Machine-learning estimates for real and hypothetical materials.

* Fm-3m Cs2PbCl6(100) on I4/mmm Ca4P2O(001): ML-r2SCAN+rVV10 with HSE06 band edges valence offset (film less substrate) -1.96 eV
* cubic CdTe (110)/rhombohedral CsGeI3 (11-20): ML-r2SCAN+rVV10 with HSE06 band edges valence offset (film less substrate) -0.02 eV
* hexagonal CuAlO2 (10-10)/trigonal SrZn2P2 (10-11): ML-r2SCAN+rVV10 with HSE06 band edges valence offset (film less substrate) -2.12 eV
* cubic CsAu (100)/rhombohedral Al2O3 (01-12): ML-r2SCAN+rVV10 with HSE06 band edges valence offset (film less substrate) 2.78 eV
* Fd-3m ZnAl2O4(111) on Fm-3m BaS(100): ML-r2SCAN+rVV10 with HSE06 band edges valence offset (film less substrate) -1.45 eV
* β-Mg2Si (110)/cubic LaAlO3 (110): ML-r2SCAN+rVV10 with HSE06 band edges valence offset (film less substrate) 4.10 eV
* half-Heusler HoNiSb (110)/hexagonal BaAgSb (0001): ML-r2SCAN+rVV10 with HSE06 band edges (remark: 4f levels left out) valence offset (film less substrate) -0.38 eV
* orthorhombic Ba5Sb4 (100)/tetragonal CsN3 (101): ML-r2SCAN+rVV10 with HSE06 band edges valence offset (film less substrate) 3.06 eV